Approximate values from a learned model for real and hypothetical materials (not calculations):

Calculations on a dilute Ca solute in Cu (space group I-43m) with ML-r²SCAN yield a solution enthalpy referenced to the pure solute element of 1.22 eV.